C6H7SbSe (Pc) by ML-r2SCAN+rVV10 -> hole effective mass 2.75 m_0
CsK2TiF7 (P4/mbm) by ML-DFT-r2SCAN -> hole effective mass 5.6 m_0
Al4HCl6F7 (C2/c) by ML-r2SCAN+rVV10 -> hole effective mass 7.1 m_0
Li2MgNpSe4 (P2/m) by ML-DFT-r2SCAN -> hole effective mass 1.30 m_0
C20H16Br2CuN8O8 (P-1) by ML-r2SCAN+rVV10 -> hole effective mass 15.7 m_0
Na4NiAs2 (R-3m) by ML-r2SCAN+rVV10 -> hole effective mass 1.49 m_0
NaSi2O4(OH)·H2O (Fdd2) by ML-DFT-r2SCAN -> hole effective mass 12.4 m_0
RbK2PrV2O8 (P-3m1) by ML-DFT-r2SCAN -> hole effective mass 4.5 m_0
MgAgBiS3 (P21/m) by ML-DFT-r2SCAN -> hole effective mass 0.95 m_0
Nb3O7Cl (Pnma) by ML-DFT-r2SCAN -> hole effective mass 4.8 m_0
K3SmSi2O7 (P63/mcm) by ML-DFT-r2SCAN -> hole effective mass 2.41 m_0
AgLiSn2F6 (R3) by ML-r2SCAN+rVV10 -> hole effective mass 5.4 m_0
K3Mg2HF6 (I4/mmm) by ML-DFT-r2SCAN -> hole effective mass 4.3 m_0
C9H20Br4IN (P63mc) by ML-r2SCAN+rVV10 -> hole effective mass 8.6 m_0
CaNiSbO(PO4)2 (Pnma) by ML-r2SCAN+U -> hole effective mass 6.2 m_0
In4AlAs5 (R3m) by ML-r2SCAN+rVV10 -> hole effective mass 0.46 m_0
Cs2Nb3Cl9 (C2/m) by ML-r2SCAN+rVV10 -> hole effective mass 7.0 m_0
PbGaO(InO3) (Pbcn) by ML-DFT-r2SCAN -> hole effective mass 1.71 m_0
Rb3Tl2Cl3F2 (I4/mmm) by ML-r2SCAN+rVV10 -> hole effective mass 1.60 m_0
ordered CuGe2Se2.5S0.5 (P21212) by ML-HSE06 with spin-orbit coupling where it matters, averaged at 300 K, over all directions -> average hole effective mass (HSE06) 0.78 m_0
C10H8Cl2EuN2 (P-1) by ML-r2SCAN+rVV10 -> hole effective mass 26.5 m_0
In2TeS2 (I41md) by ML-r2SCAN+rVV10 -> hole effective mass 2.17 m_0
Ca7CeGa2N8 (I4mm) by ML-DFT-r2SCAN -> hole effective mass 1.63 m_0
ordered ZnTe0.8Se0.2 (P3m1) by ML-r2SCAN+rVV10 -> hole effective mass 0.60 m_0